Machine-learning estimates for materials that may not exist (not simulated directly)

| crystal | symmetry | system | functional | remark | result |
|---|---|---|---|---|---|
| Mg2Y2Si3 | Cmcm | (1 1 2) face | ML-r2SCAN | - | work function 3.8 eV |
| CaLa3VO8 | Cmcm | - | ML-HSE06 | - | electronic permittivity 3.7 |
| Ge/Si1−xGex (x = 0.40625) interface, (110) orientation, at the in-plane lattice constant of GaAs | - | - | ML-HSE06 + spin-orbit coupling | this method failed a lab check | hole barrier from the first layer into the second 0.4 eV |
| PbHfO3/YInO3 interface, (001) orientation, at the in-plane lattice constant of Ba0.5Pb0.5SnO3 | - | - | an ML model of a dielectric-dependent hybrid + spin-orbit coupling | this method failed a lab check | hole barrier from the first layer into the second 0.7 eV |
| Mg3Ta5Mn2Fe8 | R-3c | - | ML-r2SCAN | - | formation energy 0.1 eV/atom |
| La7CrNb24O72 | P1 | neutral O vacancy, O-rich | ML-r2SCAN | - | formation energy 4.4 eV |
| orthorhombic RuAs2(010) on top of orthorhombic Ca3AsN(100) | - | - | ML-r²SCAN+rVV10 with HSE06 band edges | - | valence offset (film less substrate) -0.7 eV |
| Li2AgSbSe4 | P-3 | - | ML-r²SCAN+rVV10 | without LO-TO splitting | highest zone-center phonon 341 cm-1 |
| Y3Mg9As6O2 | Imma | - | ML-r2SCAN | - | shear modulus 38 GPa |
| monolayer phosphorene on Fe(110) | - | - | ML-r²SCAN+rVV10 | - | unrelaxed work of separation 3.9 J/m² |
| BaSrF4 | I4_1/amd | Ba-site Mn, at the defect's most favorable μ limit | ML-r²SCAN with HSE06 band edges | further charges may be stable | formation energy with Fermi level in mid gap 0.6 eV |
| WPd2Ir | Ama2 | (1 0 2) face | ML-r2SCAN | - | surface energy 2.3 J/m2 |
| InF2 | C2/c | - | ML-r2SCAN | - | shear modulus 18 GPa |
| largely disordered PdTi/amorphous HfO2 stack | - | - | ML-r2SCAN | a learned potential made the glass; this method failed a lab check | effective work function 3.8 eV |
| non-crystalline HfSiAlOx (Hf:Si:Al = 48:27:25) | - | - | ML-r²SCAN+rVV10 | a learned potential made the glass | formation energy -3.4 eV/atom |
| ScTi2B2N2 | P-3m1 | - | ML-r2SCAN | - | bulk modulus 257 GPa |
| Pd5Zn | Cmmm | - | ML-r2SCAN | - | formation energy -0.2 eV/atom |
| Pnnm PtO2(100) on F-43m HoAuSn(110) | - | - | ML-r²SCAN+rVV10 with HSE06 band edges | 4f levels left out | valence offset (film less substrate) -1.2 eV |
| non-crystalline ZrTiHfAlOx (Zr:Ti:Hf:Al = 65:22:7:6) | - | - | ML-r²SCAN+rVV10 | a learned potential made the glass | density 5.4 g/cm³ |
| single-layer SnS supported on Ni(111) | - | - | ML-r²SCAN+rVV10 with HSE06 band edges | this method failed a lab check | electron barrier 0.8 eV |
| interface between CuZn(110) and Y2Si2O7(110) | - | - | ML-r²SCAN+rVV10 with HSE06 band edges | - | electron barrier 2.5 eV |
| Ba2Na2Zn2PPd7 | C2/m | - | ML-r2SCAN | - | formation energy -0.5 eV/atom |
| interface between W(110) and BaO-terminated BaZrO3(001) | - | - | ML-r²SCAN+rVV10 | this method failed a lab check | work of separation 1.0 J/m² |
| Na4SrSi2CO11 | Cc | - | ML-r2SCAN | without LO-TO splitting | highest zone-center phonon 1387 cm-1 |
| Mn2Ti3Te(PO4)6 | R3 | - | ML-r²SCAN+U | - | shear modulus 49 GPa |
| V2C/Si(110) contact, with Sb segregation | - | - | ML-r²SCAN with HSE06 band edges | this method failed a lab check | electron barrier 0.3 eV |
| SrAu/amorphous ZrO2 stack | - | - | ML-r2SCAN | a learned potential made the glass; this method failed a lab check | effective work function 3.6 eV |
| CaPdZn | Pnma | - | ML-r2SCAN | - | resistivity at 300 K 11 μΩ cm |
| C4H11ClSi | Pna21 | - | ML-r²SCAN+rVV10 | - | electron effective mass 1.1 m_e |
| ZrCrFe | Amm2 | (010) surface | ML-r2SCAN | - | work function 3.8 eV |
| Sc2Rh5PbB2 | P4/mbm | - | ML-r²SCAN, quasi-harmonic to first order | - | mean linear thermal expansion at 300 K by r2SCAN 10 10⁻⁶/K |
| Cs2Mg4TiAg2HgTe9 | C222 | neutral Te vacancy, Te-rich | ML-r²SCAN+rVV10 | - | formation energy 2.1 eV |